Q: What does ML-r2SCAN give for orthorhombic Hf3Zr2Zn6Cr4 (Pmmm) (remark: without LO-TO splitting)?
A: The highest zone-center phonon frequency is 281 cm⁻¹.

Q: What does ML-HSE06 + SOC give for the interface of In0.25Al0.375Ga0.375N with GaN on GaN(0001) (remark: this method failed a lab check)?
A: The electron barrier from the first layer into the second is 0.26 eV.

Task: estimate the ML-r2SCAN+U result for monoclinic Zn2MnF6 (P21/c) (remark: without LO-TO splitting).
Answer: highest zone-center phonon frequency 499 cm⁻¹

Q: What does ML-r2SCAN give for a (0001)-oriented surface of trigonal Mo5Mg (P-3m1)?
A: The work function is 3.81 eV.

Task: estimate the ML-r2SCAN result for the (100) surface of Mg5Ni6Ga (Immm).
Answer: work function 4.18 eV

Task: estimate the ML-r2SCAN result for tetragonal Co4ZnO5 (I4).
Answer: static dielectric constant 16.2

Q: What does ML-r2SCAN+rVV10 give for Ce5CdAg2Te7 (Ibam)?
A: The bulk modulus is 50.3 GPa.

Q: What does ML-r2SCAN give for tetragonal CaFe3Pt3S5 (I-4m2)?
A: The bulk modulus is 89 GPa.

Q: What does ML-r2SCAN give for the (Au_Ge + Ge_Au) defect complex in rhombohedral Ni3AuGe6 (R-3m) (charge: 0)?
A: The energy to exchange two nearby atoms is 0.74 eV.

Q: What does ML-r2SCAN give for hexagonal Zr2TeC (P63/mmc) (remark: without LO-TO splitting)?
A: The highest zone-center phonon frequency is 559 cm⁻¹.

Task: estimate the ML-r2SCAN result for orthorhombic YGe3OF13 (Pmmm) (evaluated at temperature T = 300 K).
Answer: isotopically pure lattice thermal conductivity 3.23 W/(m K)

Q: What does ML-r2SCAN give for Hf3In2Ga (P4/mmm)?
A: The resistivity at 300 K is 18.7 μΩ cm.

Task: estimate the ML-r2SCAN result for tetragonal ScGaHfO5 (I4/mmm).
Answer: electronic permittivity 3.97

Q: What does ML-r2SCAN with hybrid band edges give for Mg0.7Nd0.3O1.15 on 1L WSe2 (remark: a learned potential made the glass; this method failed a lab check; 4f levels left out)?
A: The electron barrier is 2.63 eV.

Task: estimate the ML-r2SCAN+rVV10 result for amorphous hafnium aluminum tantalum silicon oxide (Al/(Hf+Al+Ta+Si) = 0.29, Ta/(Hf+Al+Ta+Si) = 0.06, Si/(Hf+Al+Ta+Si) = 0.02) (remark: a learned potential made the glass).
Answer: formation energy -3.54 eV/atom

Q: What does ML-r2SCAN, from the Fermi surface give for cubic Y4RhGa12 (Im-3m)?
A: The mean plasma frequency is 3.83 eV.

Task: estimate the ML-r2SCAN with hybrid band edges result for Al0.5Sm0.5O1.09N0.27 on GaN (remark: a learned potential made the glass; this method failed a lab check; 4f levels left out).
Answer: electron barrier 1.53 eV

Q: What does ML-r2SCAN give for amorphous Ge18P36Se46 (remark: a learned potential made the glass)?
A: The static dielectric constant is 9.9.

Q: What does ML-r2SCAN+U give for triclinic BaNi2(PS4)2 (P-1) (remark: without LO-TO splitting)?
A: The highest zone-center phonon frequency is 623 cm⁻¹.

Q: What does ML-r2SCAN give for monoclinic Ca5Ge2P6 (Pc)?
A: The formation energy is -0.99 eV per atom.

Task: estimate the ML-r2SCAN+rVV10 result for orthorhombic Rb2MnTe2 (Ibam).
Answer: mean electron effective mass 1.96 electron masses

Task: estimate the ML-PBEsol result for the (101) surface of HfSrC (Imma).
Answer: surface energy 0.91 J/m²

Task: estimate the ML-r2SCAN+rVV10 result for tetragonal Cs2Ga4BiSb4Se7 (P-4m2).
Answer: formation energy -0.62 eV per atom

Task: estimate the ML-r2SCAN result for cubic Ba2AlRuO6 (Fm-3m) (remark: without LO-TO splitting).
Answer: highest zone-center phonon frequency 730 cm⁻¹